Estimates for ideal, clean interfaces

At the estimated r2SCAN+rVV10 level, Ac (100) on Ca3Ti2O7 (100) (remark: this method failed a lab check: work of separation) shows a work of separation of 1.49 J/m². According to estimated r2SCAN+rVV10, P63/mcm Zr5Si3(10-10) on Immm Ti3B4(001) has a work of separation of 3.32 J/m². According to estimated r2SCAN+rVV10, Ti8Se3 (20-1) on Ir (110) has a work of separation of 6.59 J/m². According to estimated r2SCAN+rVV10, HfRu (100) on VRh3 (100) has a work of separation of 5.1 J/m². According to estimated r2SCAN+rVV10, Sr2TiO4 (001) on cubic SrZrO3 (110) has a work of separation of 0.97 J/m². At the estimated r2SCAN+rVV10 level, CrSb (10-10) on PaIr3 (100) shows a work of separation of 3.44 J/m². According to estimated r2SCAN+rVV10, BeTe (110) on BaZnO2 (10-10) has a work of separation of 1.52 J/m². According to estimated r2SCAN+rVV10, the Re (0001)/LiF (001) (rock salt type) interface (remark: this method failed a lab check: a work of adhesion's change between two substrates) has a work of separation of 0.37 J/m². According to estimated r2SCAN+rVV10, the Y (0001)/RhSi (001) (FeSi type) interface (remark: this method has passed no lab check, and failed one on pairs that react) has a work of separation of 3.4 J/m². At the estimated r2SCAN+rVV10 level, TiH2 (101) on K2Te (110) (remark: this method failed a lab check: work of separation) shows a work of separation of 0.45 J/m². According to estimated r2SCAN+rVV10, ZrN (100) on YRh2 (110) has a work of separation of 2.8 J/m². At the estimated r2SCAN+rVV10 level, NbIr3 (111) on Sc3InN (111) shows a work of separation of 4.35 J/m².